Rough figures, taken from calculations and perturbed at random

approximate HSE06 gives C on O's site next to Ge on In's site in bixbyite In2O3 (Ia-3) (remark: the host may rearrange around C_O–Ge_In(+7); C_O–Ge_In(+7) may not be converged; the host may rearrange around C_O–Ge_In(+5); C_O–Ge_In(+5) may not be converged) an E(7+/5+) - E<sub>VBM</sub> of 0.85 eV.
approximate HSE06 predicts that yttrium-site germanium in bixbyite Y<sub>2</sub>O<sub>3</sub> (remark: some electrons of Ge_Y(-2) may be the host's own) has an E(1-/2-) - E<sub>VBM</sub> of 5.16 eV.
approximate HSE06 gives the germanium–oxygen complex (Ge<sub>Al</sub>–O<sub>i</sub>) in alpha-Al<sub>2</sub>O<sub>3</sub> an E(1+/1-) - E<sub>VBM</sub> of 3.64 eV.
approximate HSE06 predicts that As on Si's site next to interstitial Ni in diamond cubic Si (Fd-3m) (remark: As_Si–Ni_i(0) is lower with its parts further apart) has an E(1+/0) - E<sub>VBM</sub> of 1.1 eV.
approximate HSE06 predicts that Al on Si's site next to a vacancy of C in 3C-SiC (F-43m) has an E(1+/0) - E<sub>VBM</sub> of 1.98 eV.
approximate HSE06 gives the chlorine–vacancy complex (Cl<sub>S</sub>–V<sub>Mo</sub>) in 2H-MoS<sub>2</sub> an E(1-/2-) - E<sub>VBM</sub> of 1.18 eV.
approximate HSE06 gives the nitrogen–phosphorus complex (N<sub>O</sub>–P<sub>Si</sub>) in ZrSiO<sub>4</sub> (I4<sub>1</sub>/amd, #141) (remark: N_O–P_Si(+5) may not be converged; the host may rearrange around N_O–P_Si(+3); the host may rearrange around N_O–P_Si(+5)) an E(5+/3+) - E<sub>VBM</sub> of 0 eV.
approximate HSE06 predicts that interstitial fluorine in Ge has an E(1+/1-) - E<sub>VBM</sub> of 0.06 eV.